Estimates, from a fitted model

Each compound, then its ML-estimated bulk modulus [GPa]
HfTa₂ 147
BTaV 253
indium(III) arsenate (InAsO₄) 88
LiCo2PO6 101
Ca2GeH2O5 58
Ba₃Mn₃W₂ 27.0
Sm₃Al₃PdSi₂ 86
Cs0.7885Rb0.0415Fe1.72Se2 21.0
Sn6Bi 46.7
Ba₂NbAlO₆ 163
SrEu₂Al₂S₇ (I4/mmm, No. 139) 54
CuGe(OH)₆ 51
YZnSe₃ 49.7
Br₀.₀₅Cl₀.₉₅H 6.1
Sb1.98Cr0.02Te3 35.4
La3Sr3H12C6N17 51